Calculated results with some random noise added

When a complex of a F atom occupying a C site and a P atom occupying a Si site in 4H-SiC is calculated with approximate HSE06, the +3/+2 thermodynamic level (from VBM) is 0.73 eV.

We ran approximate HSE06 on the first-neighbour pair formed by one N atom in place of a host O atom and the F interstitial in monoclinic HfO2 (remark: N_O–F_i(+4) can rearrange into a lower defect; the host may rearrange around N_O–F_i(+4); N_O–F_i(+3) can rearrange into a lower defect; the host may rearrange around N_O–F_i(+3); N_O–F_i can rearrange into a lower defect) and found that its transition level above valence band (+4/+3) is 1.1 eV.